Calculated results with some random noise added

{"formula": "wurtzite beryllium monoxide", "sg": "P63mc, no. 186", "case": "B-H pair (B(Be)–H(i))", "xc": "approximate HSE", "binding energy (positive if they attract) (B_Be(+1) + H_i(+1) → B_Be–H_i(+2)) [eV]": -1.04}
{"formula": "monoclinic hafnium(IV) oxide", "sg": "P21/c, no. 14", "case": "Sc-H pair (Sc(Hf)–H(i))", "xc": "approximate HSE", "binding energy (positive if they attract) (Sc_Hf(-1) + H_i(+1) → Sc_Hf–H_i(0)) [eV]": 0.84}
{"formula": "alpha-aluminum(III) oxide", "case": "H-O pair (H(i)–O(i))", "xc": "approximate HSE", "remark": "the host may rearrange around H_i–O_i(-3)", "binding energy (positive if they attract) (H_i(-1) + O_i(-2) → H_i–O_i(-3)) [eV]": -0.22}
{"formula": "hexagonal lanthanum sesquioxide", "sg": "P-3m1, no. 164", "case": "N-vacancy pair (N(O)–V(La))", "xc": "approximate HSE", "transition level above valence band (-3/-4) [eV]": 3.01}
{"formula": "gallium mononitride (GaN)", "case": "Al-Si pair (Al(Ga)–Si(Ga))", "xc": "approximate HSE", "binding energy (positive if they attract) (Fermi level at the conduction band's bottom) [eV]": 0.05}
{"formula": "beta-Ga2O3", "sg": "C2/m", "case": "Sn on Ga's site next to a vacancy of Ga", "xc": "approximate HSE", "remark": "Sn_Ga–v_Ga can rearrange into a lower defect; v_Ga can rearrange into a lower defect", "binding energy (positive if they attract) (Sn_Ga(+1) + v_Ga(-1) → Sn_Ga–v_Ga(0)) [eV]": 0.82}
{"formula": "α-quartz silicon(IV) oxide", "sg": "P3221, no. 154", "case": "C-Hf pair (C(Si)–Hf(Si))", "xc": "approximate HSE", "remark": "C_Si–Hf_Si can rearrange into a lower defect", "binding energy (positive if they attract) (Fermi level at mid-gap) [eV]": 0.86}
{"formula": "elemental silicon (Si)", "case": "Ga-Se pair (Ga(Si)–Se(Si))", "xc": "approximate HSE", "remark": "at or just beyond a band edge in HSE06", "transition level above valence band (0/-1) [eV]": 1.11}
{"formula": "4H-carborundum", "case": "P substitutional on Si next to a vanadium substitutional on Si", "xc": "approximate HSE", "binding energy (positive if they attract) (P_Si(+1) + vanadium_Si(0) → P_Si–vanadium_Si(+1)) [eV]": -0.32}
{"formula": "bixbyite diindium trioxide", "sg": "Ia-3, no. 206", "case": "C-Mg pair (C(O)–Mg(In))", "xc": "approximate HSE", "remark": "C_O–Mg_In(+3) has rearranged away from the named sites; at or just beyond a band edge in HSE06", "transition level above valence band (+3/0) [eV]": 2.7}
{"formula": "monoclinic zirconium(IV) oxide", "case": "Cl-O pair (Cl(O)–O(i))", "xc": "approximate HSE", "binding energy (positive if they attract) (Cl_O(+1) + O_i(-2) → Cl_O–O_i(-1)) [eV]": 0.84}
{"formula": "β-trisilicon tetranitride", "case": "Hf-Hf pair (Hf(Si)–Hf(Si))", "xc": "approximate HSE", "binding energy (positive if they attract) (Fermi level at the valence band's top) [eV]": 0.33}
{"formula": "anatase titanium(IV) oxide", "case": "interstitial Cu (Cu(i)) diffusion, q=+2, unpaired electrons: 1", "xc": "approximate r²SCAN", "migration barrier (in all three dimensions) [eV]": 0.7}
{"formula": "indium monophosphide (InP)", "case": "Cd-Mg pair (Cd(In)–Mg(In))", "xc": "approximate HSE", "binding energy (positive if they attract) (Cd_In(-1) + Mg_In(-1) + h⁺ → Cd_In–Mg_In(-1)) [eV]": 0.11}
{"formula": "AlAs", "sg": "F-43m", "case": "Mo migration by the interstitial mechanism, zinc-blende, charge 0", "xc": "approximate r²SCAN", "remark": "At the highest saddle the closed shell isn't the lowest electronic state; If the spin changes on the way, to 4 unpaired electrons, the barrier in r2SCAN could be as low as 2.25 eV; If the spin changes on the way, to 4 unpaired electrons, the barrier in HSE06 could be as low as 2.22 eV; If the spin changes on the way, to 2 unpaired electrons, the barrier in r2SCAN in the smaller cell could be as low as 2.72 eV", "migration barrier (in all three dimensions) [eV]": 3.02}
{"formula": "zinc monoselenide (ZnSe)", "case": "interstitial S (S(i)) diffusion, q=0", "xc": "approximate r²SCAN", "migration barrier (in all three dimensions) [eV]": 0.57}
{"formula": "hexagonal boron nitride", "case": "interstitial Ru (Ru(i)) diffusion, q=+2", "xc": "approximate r²SCAN", "migration barrier (within the (0 0 1) plane) [eV]": 2.65}
{"formula": "alpha-quartz germanium(IV) oxide", "case": "Al-vacancy pair (Al(Ge)–V(O))", "xc": "approximate HSE", "binding energy (positive if they attract) (Al_Ge(-1) + v_O(0) → Al_Ge–v_O(-1)) [eV]": -0.7}
{"formula": "rutile tin(IV) oxide", "sg": "P42/mnm, no. 136", "case": "In-N pair (In(Sn)–N(O))", "xc": "approximate HSE", "binding energy (positive if they attract) (In_Sn(-1) + N_O(0) → In_Sn–N_O(-1)) [eV]": 0.09}
{"formula": "aluminium nitride (AlN)", "case": "C-Li pair (C(N)–Li(Al))", "xc": "approximate HSE", "remark": "C_N–Li_Al can rearrange into a lower defect", "transition level above valence band (-1/-2) [eV]": 2.14}
{"formula": "hafnium zirconate (HfZrO4)", "sg": "Pc, no. 7", "case": "W-vacancy pair (W(Hf)–V(Zr)), alloy with ordered site occupancy", "xc": "approximate HSE", "remark": "v_Zr can rearrange into a lower defect; a level of W_Hf–v_Zr may be missing", "binding energy (positive if they attract) (W_Hf(+1) + v_Zr(-4) → W_Hf–v_Zr(-3)) [eV]": 1.18}
{"formula": "platinum (Pt)", "case": "interstitial H (H(i)) diffusion", "xc": "approximate r²SCAN", "migration barrier (in all three dimensions) [eV]": 0.08}